Estimates, from a fitted model

# ML-estimated band gap [eV]; ML-estimated heat conductivity [W/mK]; ML-estimated volume per atom [Å³ per atom]; ML-estimated Debye characteristic temperature [K]
RbBa2H5 (I4/mcm), 3.9 2.00 20.7 221
Zn0.91Mn2.09O4, 2.0 4.87 10.77 514
Ca3Ta3N7, 1.5 5.2 13.22 461
Al2FeS4, 1.9 2.80 19.05 366
Cu1.26Al0.74Se1.9, 2.0 3.28 21.1 252
Pr4Te2O11, 3.8 2.61 14.42 385
Y0.2Eu0.8Pt3S4, 0.8 2.74 18.87 227
Au0.95Cu0.05I, 2.3 0.61 32.1 89.1
Li2GeSeO6, 4.9 4.00 10.36 524
Yb2S0.3O2.7, 4.2 4.09 14.27 370
Cs2VAgO4, 2.9 0.77 20.9 187
LiCuS2, 1.0 8.9 16.70 316
Li3Ni1.97Zn0.03SbO6, 3.4 3.67 9.36 567
Sr2Tl2SnO6, 2.1 1.41 15.27 309
CsPbI2.2Br0.8, 1.9 0.232 44.0 108
Cs3Ta2SbS11, 2.1 0.65 28.7 164
K3SeH (Pm-3m), 3.6 1.67 27.9 237
GeMgP2, 2.1 21.5 21.9 400
Co3Bi2Sb2As6O26, 2.5 2.24 12.88 368
NaCo2S3, 0.63 3.73 17.74 287
Sn3AsO4F3, 3.4 1.42 16.66 227
Rb2PdC1.2N0.8, 2.5 1.49 26.1 175
Ga0.96Al0.04HO2 (Pnma), 5.2 5.1 8.31 635
AgAl(SO4)2, 5.7 1.94 11.79 428